Estimates from a network trained on simulations for possibly hypothetical materials.

[ML-HSE06] cobalt thiogallate in I-42m: estimated band gap Eg = 3.0 eV
[ML-r2SCAN+D3] melt-quenched amorphous Ga4Ge75Sb21 (remark: a learned potential made the glass): estimated gap without tail states = 1.2 eV
[ML-HSE06] AgMgNbO4 in Pnma, Mg on Nb's site (remark: further charges may be stable): charge-state transition level (-/0) referenced to the VBM = 0.8 eV
[ML-r2SCAN] Tb4Ga2O9 in P21/c, at 300 K: lattice contribution to thermal conductivity in the isotopically pure limit = 2.1 W/mK
[ML-r2SCAN] fcc palladium, dilute Si dopant: ΔH_sol (elemental solute reference) = -1.8 eV
[ML-r2SCAN, quasi-harmonic to first order] YZr12MnGa3Pt4 in Cmmm: αV/3 at 300 K (r2SCAN) = 9 10⁻⁶/K
[ML-HSE06 + spin-orbit coupling] junction between GaSb and Cd0.5Mg0.5Se (substrate: GaSb(001)) (remark: this method failed a lab check): electron barrier from the first layer into the second layer = -0.2 eV
[ML-r2SCAN] BaBiO(BO3) in Pnma: modulus of rigidity (G) = 28 GPa
[ML-r2SCAN] Ni in Fm-3m, dilute Zr solute: ΔH_sol (elemental solute reference) = -0.6 eV
[ML-r2SCAN] Mg3Cr2O9 in P21/m: static k value = 7
[ML-r2SCAN+rVV10 with HSE06 band edges] C6H3Cl2OTl in P21/c, nitrogen substituting for oxygen (NO) (remark: further charges may be stable): charge-state transition level (-/0) referenced to the VBM = 1.8 eV
[ML-r2SCAN] WSb2O6 in Pmn21: E_f = -1.8 eV/atom